Neural-network predictions for possibly hypothetical materials (not calculations).

We ran ML-r²SCAN with HSE06 band edges on Ni3B in contact with F-terminated diamond(110) (remark: this method failed a lab check) and found that its electron barrier height is 0.97 eV.
When Ca5Ge3 in contact with AlN(0001) is calculated with ML-r²SCAN with HSE06 band edges (remark: this method failed a lab check), the electron barrier height is 2.04 eV.
We ran ML-r²SCAN with HSE06 band edges on Nb3Ga2 in contact with Si(001), with interfacial Ge (remark: this method failed a lab check) and found that its electron barrier height is 0.35 eV.
We ran ML-r²SCAN with HSE06 band edges on Y5Sn3 on Si(001), with segregated O (remark: this method failed a lab check) and found that its electron barrier height is 0.16 eV.